compound; space group; case; functional; E_vac − E_VBM [eV]
tetragonal CsB9H26; P-4; (110) slab; ML-r2SCAN+rVV10; 8.0
CuGeO3; P-62m; (10-10) surface; ML-r2SCAN+U+rVV10; 7.3
monoclinic GdNbO4; C2/c; (11-1) slab; ML-r2SCAN meta-GGA; 6.0
orthorhombic Na2CdCl4; Imma; (121) slab; ML-r2SCAN meta-GGA; 7.1